Surrogate-model predictions

Q: What does ML-predicted HSE06 give for the nearest-neighbour pair of Ge on the Ca sublattice and one Li atom in place of a host Ca atom in fluorite CaF2?
A: The neutral binding energy is 3.65 eV.

Q: What does estimated HSE06 give for Y at a site normally held by Ga next to a single Sc atom replacing Ga in wurtzite GaN (P63mc)?
A: The binding energy (attraction positive) for Sc_Ga(0) + Y_Ga(0) → Sc_Ga–Y_Ga(0) is 0 eV.

Task: estimate the ML-estimated HSE06 result for Fe substituting for Be paired with the O vacancy at nearest-neighbour distance in wurtzite BeO (remark: shallow levels aren't counted).
Answer: +3/+2 level, VBM-referenced 1.08 eV

Q: What does ML-estimated r2SCAN give for interstitial P, q = +1 in Y2O3 (bixbyite)?
A: The activation energy for migration is 1.47 eV.